1. amorphous Ge57As11Se32: ML-r²SCAN+rVV10 (remark: a learned potential made the glass) mass density (ρ) 4.9 g/cm^3
2. amorphous Ta0.8Si0.11Ca0.09O2.31: ML-r²SCAN+rVV10 (remark: a learned potential made the glass) mass density (ρ) 6.7 g/cm^3
3. amorphous Fe69Ta31: ML-r2SCAN (remark: a learned potential made the glass) mass density (ρ) 11.6 g/cm^3
4. amorphous Hf0.55Sr0.22Te0.19Si0.04O1.78: ML-r²SCAN+rVV10 (remark: a learned potential made the glass) mass density (ρ) 7.0 g/cm^3
5. amorphous Ge39Mo8Se53: ML-r²SCAN+rVV10 (remark: a learned potential made the glass) mass density (ρ) 4.7 g/cm^3
6. amorphous Y0.8Al0.14Nb0.06O1.56: ML-r²SCAN+rVV10 (remark: a learned potential made the glass) mass density (ρ) 5.0 g/cm^3
7. amorphous Cr41Zr37Al22 oxynitride with 8% N: ML-r²SCAN+rVV10 (remark: a learned potential made the glass) mass density (ρ) 4.7 g/cm^3
8. amorphous Fe29Si44Ta17Co10: ML-r2SCAN (remark: a learned potential made the glass) mass density (ρ) 8.5 g/cm^3